| crystal | symmetry | system | theory | surface formation energy [J m⁻²] |
|---|---|---|---|---|
| Li3Mg2USe6 | C2/m | (10-1) surface | ML-r²SCAN | 0.35 |